Surrogate-model predictions

1. Fm-3m Au(100) on R-3m Ti8C5(01-12): ML-predicted r2SCAN+rVV10 work of separation (WoS) 2.8 J/m²
2. Nb3Te4(10-10)/YAg(100) junction: ML-predicted r2SCAN+rVV10 work of separation (WoS) 2.2 J/m²
3. RuAl(100)/Al4CO4(010) junction: ML-predicted r2SCAN+rVV10 (remark: this method failed a lab check: work of separation) work of separation (WoS) 1.9 J/m²
4. LaRh(010)/t-ZrO2(100) junction: ML-predicted r2SCAN+rVV10 (remark: this method failed a lab check: work of separation) work of separation (WoS) 1.4 J/m²